Estimated by a model fitted to DFT

Crystal & Theory & Remark & Result \\
\hline
P21/c MoO2(100) on C2/c Pd5B2(100) & ML-estimated r2SCAN+rVV10 & - & work of separation per unit area 2.1 J/m2 \\
rhombohedral Sb(01$\bar{1}$5) on cubic AlP(110) & ML-estimated r2SCAN+rVV10 & this method failed a lab check: work of separation & work of separation per unit area 0.5 J/m2 \\
hexagonal Mg(0001) on paraelectric BaAl$_2$O$_4$(0001) & ML-estimated r2SCAN+rVV10 & this method failed a lab check: work of separation & work of separation per unit area 1.1 J/m2 \\
Pmmn Cu3Al(100) on P63/mmc SrAgP(0001) & ML-estimated r2SCAN+rVV10 & this method failed a lab check: work of separation & work of separation per unit area 1.6 J/m2 \\
bcc Na(100) on orthorhombic BaSiO$_3$(001) & ML-estimated r2SCAN+rVV10 & this method failed a lab check: work of separation & work of separation per unit area 0.4 J/m2 \\
P-3m1 Mg3Nb6O11(01-12) on I-42m Cu2CdSiTe4(001) & ML-estimated r2SCAN+rVV10 & - & work of separation per unit area 1.1 J/m2 \\
cubic LaPd$_3$(100) on cubic SrTiO$_3$(100) & ML-estimated r2SCAN+rVV10 & this method failed a lab check: work of separation & work of separation per unit area 1.6 J/m2 \\
hexagonal Pt$_2$B(0001) on pyrochlore Bi$_2$Ir$_2$O$_7$(100) & ML-estimated r2SCAN+rVV10 & - & work of separation per unit area 1.5 J/m2 \\
tetragonal CuAu(101) on monoclinic As$_2$Se$_3$(010) & ML-estimated r2SCAN+rVV10 & this method failed a lab check: work of separation & work of separation per unit area 0.7 J/m2 \\
Ir(001) on MoO3(100) (molybdite structure) & ML-estimated r2SCAN+rVV10 & this method failed a lab check: a work of adhesion's change between two substrates & interface separation energy 1.2 J/m2 \\
R-3m PdCoO2(0001) on Fm-3m Al(100) & ML-estimated r2SCAN+rVV10 & - & work of separation per unit area 5.6 J/m2 \\
I4/mmm NbGa3(001) on Pnma CaTiO3(100) & ML-estimated r2SCAN+rVV10 & this method failed a lab check: work of separation & work of separation per unit area 1 J/m2 \\